Estimates from a network trained on simulations:

With ML-r2SCAN+rVV10 with HSE06 band edges, we obtain for monolayer phosphorene on graphite (remark: this method failed a lab check) an n-type Schottky barrier of 0.74 eV. With ML-r2SCAN, we obtain for Ca₃Ni₂In₇ in Pmmn, no. 59 an enthalpy of formation of -0.43 eV per atom. With ML-r2SCAN+rVV10, we obtain for Pd₅Cd₅Sb in I4mm, no. 107 a compression modulus of 120 GPa. Calculations on Mg2HgZn2S5 in I-4m2 with ML-r2SCAN yield a total (electronic + ionic) dielectric constant of 9.4.